InP/Al0.1875Ga0.8125As0.5625Sb0.4375 on InP(001) by ML-HSE06 with spin–orbit coupling (remark: this method failed a lab check) → band offset CBM(Al0.1875Ga0.8125As0.5625Sb0.4375) − CBM(InP) 0.3 eV
gugiaite (Ca2BeSi2O7) by ML-r2SCAN+rVV10 → me* 0.5 m0
Zr15SnO32 (space group P1, #1), neutral O vacancy defect (VO), O-rich by ML-r²SCAN → formation energy E_f 4.3 eV
Zn3Al on amorphous SiO2 by ML-r²SCAN (remark: a learned potential made the glass) → unrelaxed work of separation 0.3 J m-2
Dy3Mn2NbS8 (space group R-3m, #166), (10-11) surface, from the bulk band edges by ML-r²SCAN (remark: 4f levels left out) → ionization energy 4.3 eV
Dy on 6H-SiC(000-1) by ML-r2SCAN with HSE06 band edges (remark: this method failed a lab check; 4f levels left out) → electron Schottky barrier 2.0 eV
ZrIrGa (space group Pnma, #62), (100) surface by ML-r²SCAN → vacuum work function 3.2 eV
molybdic anhydride (space group I-43m, #217), O/Mo site exchange, charge: 0 by ML-r²SCAN → close anti-site pair energy 8.4 eV
KLiPa2Sb4S12 (space group P42mc) by ML-r2SCAN and r2SCAN+rVV10 → high-frequency dielectric constant ε∞ 7.5
La2Er6Zn3Ga36Pd9 (space group Pmmm, #47) by ML-r²SCAN → ωp 3.2 eV
a-Al0.49Si0.4Sc0.11O0.83N0.58 by ML-r²SCAN (remark: a learned potential made the glass) → static dielectric constant ε0 9
YGe/GaN(000-1) metal-semiconductor junction by ML-r2SCAN with HSE06 band edges (remark: this method failed a lab check) → electron Schottky barrier 0.7 eV
Ta2WMn (space group Pmma, #51) by ML-r²SCAN → shear modulus μ 102 GPa
La3Os11 (space group Immm, #71) by ML-GGA-PBEsol → estimated energy gap 0.0 eV
a-HfO2-WO3 (molar ratio 88:12) by ML-r2SCAN+rVV10 (remark: a learned potential made the glass) → tensile modulus 125 GPa
ZrN1.04O0.44/InAlAs2 interface by ML-r2SCAN with hybrid band edges (remark: a learned potential made the glass; this method failed a lab check) → conduction band offset (Zr1O0.44N1.04 minus InAlAs2) 0.4 eV